Estimates, from a fitted model

Columns: ML-estimated band-gap energy [electron-volts]; ML-estimated room-temperature thermal conductivity [W/(m K)]; ML-estimated compression modulus [gigapascals]; ML-estimated formation enthalpy per atom [eV/at.]; ML-estimated fusion temperature [K]
Rb$_4$Ga$_3$Se$_{14}$ | 2.02 0.72 16.6 -0.77 837
Pb0.7Sn0.3S | 0.77 0.69 44.2 -0.50 1116
trigonal Ge$_{1.49}$As$_{0.1}$Bi$_{1.94}$Te$_5$ [P-3m1, trigonal] | 0.29 0.66 36.6 -0.21 803
SrSmCuO3 | 3.08 2.3 97 -2.75 1795
K$_3$Li$_9$(PS$_4$)$_4$ | 3.76 1.6 29.3 -1.14 1005
LaAlSeO$_2$ | 3.24 5.3 111 -3.12 1903
Pr$_{0.2}$Dy$_{1.8}$O$_3$ | 5.09 4.2 150 -3.86 2504
KSiSe3 [P-1] | 2.34 1.0 16.2 -0.90 826
Cu$_2$S$_3$Te | 1.32 1.8 51 -0.19 830
CaIr$_{0.85}$W$_{0.15}$O$_3$ | 0.44 3.0 170 -2.04 1740
Mg3BiH3O6 | 3.76 2.5 73 -1.98 1248
ErSc(GaO$_3$)$_2$ | 4.83 5.9 174 -3.11 2085
CoC$_2$N$_{1.84}$O$_2$F$_{0.16}$ | 3.79 3.6 38.8 -0.58 800
Ag$_{0.98}$Na$_{0.02}$CoO$_{2.058}$ | 1.59 8 173 -0.96 1623
Ba$_{0.17}$Sr$_{1.83}$ZnWO$_6$ | 3.65 2.4 140 -2.72 1912
La$_{4.25}$Ce$_{0.75}$As$_2$S$_9$Cl$_3$ | 2.52 0.9 52 -1.91 1361